At the ML model of a dielectric-dependent hybrid + SOC level, β-Al1.5In0.25Ga0.25O3/β-Al1.25Ga0.75O3 on β-Al0.5Ga1.5O3(−201) (remark: this method failed a lab check) shows a valence band step from β-Al1.25Ga0.75O3 to β-Al1.5In0.25Ga0.25O3 of 0.16 eV. At the ML model of a dielectric-dependent hybrid + SOC level, the interface of β-Al1.25In0.5Ga0.25O3 with β-Al1.25In0.25Ga0.5O3, pseudomorphic on β-Al0.25In0.25Ga1.5O3(001) (remark: this method failed a lab check) shows a valence band step from β-Al1.25In0.25Ga0.5O3 to β-Al1.25In0.5Ga0.25O3 of 0.07 eV. According to an ML model of a dielectric-dependent hybrid + SOC, the interface of AgTa0.25Sb0.75O3 with PbSn0.25Ti0.75O3, pseudomorphic on SrTiO3(001) (remark: this method failed a lab check) has a valence band step from PbSn0.25Ti0.75O3 to AgTa0.25Sb0.75O3 of -0.57 eV. At the ML model of a dielectric-dependent hybrid + SOC level, the interface of β-AlGaO3 with β-Ga2O3, pseudomorphic on β-Al0.25In0.25Ga1.5O3(010) (remark: this method failed a lab check) shows a valence band step from β-Ga2O3 to β-AlGaO3 of -0.01 eV. At the ML model of a dielectric-dependent hybrid + SOC level, the interface of β-Al1.25In0.25Ga0.5O3 with β-Al1.5In0.5O3, pseudomorphic on β-YGaO3(010) (remark: this method failed a lab check) shows a valence band step from β-Al1.5In0.5O3 to β-Al1.25In0.25Ga0.5O3 of 0.09 eV. At the ML model of a dielectric-dependent hybrid + SOC level, NaNbO3/Ba0.5Sr0.5Hf0.25Ti0.75O3 on SrTiO3(001) (remark: this method failed a lab check) shows a valence band step from Ba0.5Sr0.5Hf0.25Ti0.75O3 to NaNbO3 of -0.20 eV. According to an ML model of a dielectric-dependent hybrid + SOC, SrHfO3/AgTaO3 on LSAT(001) (remark: this method failed a lab check) has a valence band step from AgTaO3 to SrHfO3 of -1.03 eV. According to an ML model of a dielectric-dependent hybrid + SOC, PbHfO3/SrZrO3 on BiScO3(001) (remark: this method failed a lab check) has a valence band step from SrZrO3 to PbHfO3 of 1.29 eV. At the ML model of a dielectric-dependent hybrid + SOC level, KNbO3/KTa0.75Sb0.25O3 on KTa0.75Sb0.25O3(001) (remark: this method failed a lab check) shows a valence band step from KTa0.75Sb0.25O3 to KNbO3 of 0.40 eV. At the ML model of a dielectric-dependent hybrid + SOC level, β-Al1.5In0.25Ga0.25O3/β-Al0.5In0.5GaO3 on β-Al0.25Ga1.75O3(010) (remark: this method failed a lab check) shows a valence band step from β-Al0.5In0.5GaO3 to β-Al1.5In0.25Ga0.25O3 of -0.43 eV. At the ML model of a dielectric-dependent hybrid + SOC level, the interface of KTaO3 with La0.5Bi0.5ScO3, pseudomorphic on GdScO3(001) (remark: this method failed a lab check) shows a valence band step from La0.5Bi0.5ScO3 to KTaO3 of -1.01 eV. At the ML model of a dielectric-dependent hybrid + SOC level, the interface of KTa0.5Sb0.5O3 with KNbO3, pseudomorphic on K0.5Ag0.5NbO3(001) (remark: this method failed a lab check) shows a valence band step from KNbO3 to KTa0.5Sb0.5O3 of -0.52 eV. According to an ML model of a dielectric-dependent hybrid + SOC, the interface of SrZr0.75Sn0.25O3 with LaScO3, pseudomorphic on LaSc0.25In0.75O3(001) (remark: this method failed a lab check) has a valence band step from LaScO3 to SrZr0.75Sn0.25O3 of -0.57 eV. According to an ML model of a dielectric-dependent hybrid + SOC, the interface of β-AlIn0.25Ga0.75O3 with β-Al1.5Ga0.5O3, pseudomorphic on β-Ga2O3(010) (remark: this method failed a lab check) has a valence band step from β-Al1.5Ga0.5O3 to β-AlIn0.25Ga0.75O3 of 0.05 eV. At the ML model of a dielectric-dependent hybrid + SOC level, the interface of β-Al1.25Ga0.75O3 with β-Ga2O3, pseudomorphic on β-Ga2O3(001) (remark: this method failed a lab check) shows a valence band step from β-Ga2O3 to β-Al1.25Ga0.75O3 of -0.18 eV. According to an ML model of a dielectric-dependent hybrid + SOC, the interface of PbSnO3 with K0.5Ag0.5NbO3, pseudomorphic on GdScO3(001) (remark: this method failed a lab check) has a valence band step from K0.5Ag0.5NbO3 to PbSnO3 of 0.16 eV. According to an ML model of a dielectric-dependent hybrid + SOC, the interface of β-Al1.25Ga0.75O3 with β-Al0.75In0.5Ga0.75O3, pseudomorphic on β-Al0.75Ga1.25O3(001) (remark: this method failed a lab check) has a valence band step from β-Al0.75In0.5Ga0.75O3 to β-Al1.25Ga0.75O3 of -0.42 eV. At the ML model of a dielectric-dependent hybrid + SOC level, the interface of β-Al0.5In0.5GaO3 with β-Al0.75Ga1.25O3, pseudomorphic on β-Al0.5In0.5GaO3(001) (remark: this method failed a lab check) shows a valence band step from β-Al0.75Ga1.25O3 to β-Al0.5In0.5GaO3 of 0.19 eV. At the ML model of a dielectric-dependent hybrid + SOC level, the interface of β-Al1.25In0.25Ga0.5O3 with β-Al1.5In0.25Ga0.25O3, pseudomorphic on β-Al0.5Ga1.5O3(001) (remark: this method failed a lab check) shows a valence band step from β-Al1.5In0.25Ga0.25O3 to β-Al1.25In0.25Ga0.5O3 of 0.08 eV. According to an ML model of a dielectric-dependent hybrid + SOC, the interface of β-Al0.75Ga1.25O3 with β-Al1.5In0.5O3, pseudomorphic on β-AlIn0.25Ga0.75O3(010) (remark: this method failed a lab check) has a valence band step from β-Al1.5In0.5O3 to β-Al0.75Ga1.25O3 of 0.27 eV. According to an ML model of a dielectric-dependent hybrid + SOC, β-AlIn0.25Ga0.75O3/β-AlGaO3 on β-Al1.25Ga0.75O3(010) (remark: this method failed a lab check) has a valence band step from β-AlGaO3 to β-AlIn0.25Ga0.75O3 of -0.03 eV. According to an ML model of a dielectric-dependent hybrid + SOC, LaAl0.75Sc0.25O3/PbTi0.75Ge0.25O3 on BaTiO3(001) (remark: this method failed a lab check) has a valence band step from PbTi0.75Ge0.25O3 to LaAl0.75Sc0.25O3 of -1.05 eV. According to an ML model of a dielectric-dependent hybrid + SOC, the interface of β-In0.5Ga1.5O3 with β-Al1.25In0.5Ga0.25O3, pseudomorphic on β-Ga2O3(010) (remark: this method failed a lab check) has a valence band step from β-Al1.25In0.5Ga0.25O3 to β-In0.5Ga1.5O3 of 0.18 eV. According to an ML model of a dielectric-dependent hybrid + SOC, the interface of β-Al1.5Ga0.5O3 with β-In0.25Ga1.75O3, pseudomorphic on β-Ga2O3(001) (remark: this method failed a lab check) has a valence band step from β-In0.25Ga1.75O3 to β-Al1.5Ga0.5O3 of -0.28 eV.